Estimates, from a fitted model

VSeO; ML-estimated fundamental gap; 0.44 eV